Estimates, from a fitted model

Each compound, then its ML-estimated fundamental gap [electronvolts]
F, 6.13
BiHg4P3.6Br2.4, 1.43
Li0.95Ir0.05AlB14, 1.74
Cs0.95Rb0.05Nb2NO8 (C2/m), 3.31
Be4Ti2Se9Na2, 1.34
Mo2Zn6K6O13, 2.85
KScSe2S6, 1.98
Ce2N2Te, 1.50